Surrogate-model predictions for known or invented materials (not simulated directly):

At the ML-HSE level, the Ge_P defect in NaP [#19] (remark: further charges may be stable) shows a (0/−) defect level above the top of the valence band of 0.62 eV.

At the ML-r2SCAN with HSE06 band edges level, the V_O defect in α-ZrW2O8 (remark: further charges may be stable) shows a (0/−) defect level above the top of the valence band of 4.54 eV.